amorphous HfO2-ZrO2-BaO (molar ratio 85:13:2) by ML-r2SCAN+rVV10 (remark: a learned potential made the glass) -> Young's modulus 146 GPa
amorphous As49Se41Ge10 by ML-r2SCAN+rVV10 (remark: a learned potential made the glass) -> Young's modulus 18.8 GPa
a-Nb0.93Sr0.07O1.925N0.313 by ML-r2SCAN+rVV10 (remark: a learned potential made the glass) -> Young's modulus 84 GPa
amorphous ZnO–SiO2–WO3 (59 mol% ZnO, 27 mol% SiO2, 14 mol% WO3) by ML-r2SCAN+rVV10 (remark: a learned potential made the glass) -> Young's modulus 70 GPa
amorphous As28In41S31 by ML-r2SCAN+rVV10 (remark: a learned potential made the glass) -> Young's modulus 44.7 GPa
amorphous Si54B25Nb21 oxide by ML-r2SCAN+rVV10 (remark: a learned potential made the glass) -> Young's modulus 49.5 GPa
amorphous Ge50Se27S13Te10 by ML-r2SCAN+rVV10 (remark: a learned potential made the glass) -> Young's modulus 31.5 GPa
amorphous Bi2O3-SiO2 (molar ratio 81.8:18.2) by ML-r2SCAN+rVV10 (remark: a learned potential made the glass) -> Young's modulus 44.0 GPa